Estimates for ideal, clean interfaces

According to ML-predicted r²SCAN+rVV10, Pm-3n Mo3Ga(100) on I-4 ZnGa2Se4(100) (remark: this method failed a lab check: work of separation) has an interface separation energy of 2.06 J m-2. According to ML-predicted r²SCAN+rVV10, tetragonal TiAl3(112)/orthorhombic Cu2GeTe3(101) has an interface separation energy of 1.64 J m-2.